{"compound": "Ho2Hf9Ga9Ni3", "space_group": "P21/c", "method": "ML-r2SCAN", "remark": "4f moments left out", "magnetization M [μ_B/atom]": 0.001}
{"compound": "Bi2FeTe5", "space_group": "I4/mmm", "method": "ML-r²SCAN+rVV10", "magnetization M [μ_B/atom]": 0.000}